| Crystal | Space group | Method | Remark | Result |
|---|---|---|---|---|
| Mg1 Ru1 | P21, monoclinic | ML-r2SCAN | - | modulus of rigidity (G) 52 GPa |
| Nb16 Ti15 (10-14) surface | R-3m, rhombohedral | ML-r2SCAN | - | hydrogen adsorption energy calculated with the r²SCAN functional -1.1 eV |
| amorphous Ge49Sb9Se12Bi30 | - | ML-r²SCAN with HSE06's shift | a learned potential made the glass; this method failed a lab check | estimated Tauc optical gap 0.4 eV |
| tetragonal W2B (001)/orthorhombic CsPbBr3 (010) interface | - | ML-r²SCAN+rVV10 | this method failed a lab check | W_sep 1.6 J m-2 |